Estimated by a model fitted to DFT

Cr5B3(101)/TaN(10-11) [P-62m] / ML-r2SCAN+rVV10 / interfacial work of separation 5.54 J m-2
TaP(001)/ZnSnAs2(110) / ML-r2SCAN+rVV10 (remark: this method failed a lab check: work of separation) / interfacial work of separation 3.13 J m-2
Pm-3m KMgH3(100) on Cmcm Sr2Ta2O7(010) / ML-r2SCAN+rVV10 / interfacial work of separation 0.41 J m-2
SrUO4(01-12)/K2PdCl6(111) / ML-r2SCAN+rVV10 / interfacial work of separation 0.46 J m-2